Machine-learning estimates for real and hypothetical materials (not simulated directly)

1. PbZr2Hf2O10 (R3m, rhombohedral): ML-r2SCAN+rVV10 shear elastic modulus 71 GPa